However they are worded, all statements below give machine-learned estimates of the named method's results, not calculations or measurements. Some random noise has been added.

Our estimated DFT-r2SCAN estimate of the bulk-to-interface transfer energy (dopant energy at the best interface site minus that in the semiconductor) for the Bi-on-Si substitution located at the SiGe(001)/Sr boundary (remark: an idealized interface) is -2.04 eV.
In the estimated DFT-HSE06 description of the Zn-W pair (Znᵢ–W_Ga) in zinc-blende AsGa (F-43m), the binding energy Eb for neutral pair from neutral constituents (positive if bound) is about 0.4 eV.
The estimated DFT-HSE06 result for the E_bind (neutral defects, energy cost of separating the pair) of the Ca_Ge–V_Si pair in zinc-blende Si0.5Ge0.5 (ordered alloy phase) is 3.16 eV.
Estimated DFT-r2SCAN predicts the dopant segregation energy for a single C interstitial located at the Si(111)/LaIr5 boundary (remark: an idealized interface) to be -2.5 eV.
The short answer is that the estimated DFT-r2SCAN segregation energy (best interface site versus semiconductor bulk, negative values favour pile-up) for one Ta atom in an interstitial position at the interface of Ge(001) with an overlayer of V5Si3 (remark: an idealized interface) is about -4.2 eV.
Density functional theory with estimated r2SCAN+rVV10 puts the relaxed work of separation (cost per unit area of detaching the film, with the impurity on the more favourable face) for an overlayer of Cr(110) on Ta-terminated tungsten carbide-type TaN(0001) with 1.0e15 O atoms per square centimetre at the buried interface (remark: this method has passed no lab check, and failed one on pairs that react) at 1.68 J/m^2.
For the segregation energy (final minus initial energy as the dopant leaves the semiconductor interior for the best interface site) for substitutional In at the Cd (hcp)/Si(001) interface (remark: an idealized interface), the estimated DFT-r2SCAN value is -1.8 eV.
For the zirconium–platinum complex (Zr(i)–Pt(i)) in zinc blende SiGe (F-43m, an ordered alloy), the estimated DFT-HSE06 binding energy (positive if they attract) (between neutral defects) is about 1.32 eV.
The estimated DFT-HSE06 prediction for the binding energy (positive if they attract) (between neutral defects) of the (Se_O + Ba_Ce) complex in ceria (CeO₂) (#225) is about 0.6 eV.
